Estimated by a model fitted to DFT

surrogate HSE06 hybrid DFT gives Ta interstitial migration in corundum alumina (charge state +1) a migration barrier of 2.77 eV. estimated r2SCAN meta-GGA predicts that diffusion of W-site Bi via W vacancies in W (tungsten) has a migration barrier of 2.31 eV. ML-estimated r2SCAN meta-GGA gives Ta migration by the interstitial mechanism in SiC (F-43m) (3C, charge 0) a migration barrier of 1.56 eV. estimated HSE06 hybrid DFT predicts that diffusion of Si-site W via Si vacancies in Si (silicon) (charge state -1) has a migration barrier of 2.04 eV. ML-predicted HSE06 hybrid DFT predicts that Sn interstitial migration in zincblende zinc sulfide (charge state 0) has a migration barrier of 0.8 eV. surrogate r2SCAN meta-GGA predicts that diffusion of Sc-site Cd via Sc vacancies in bixbyite scandium oxide (charge state -4) has a migration barrier of 2.33 eV. estimated HSE06 hybrid DFT predicts that Mg interstitial migration in GaAs (gallium arsenide) (charge state 0) has a migration barrier of 1.18 eV. ML-HSE06 hybrid DFT gives diffusion of P-site F via P vacancies in GaP (gallium phosphide) (charge state -1) a migration barrier of 2.65 eV.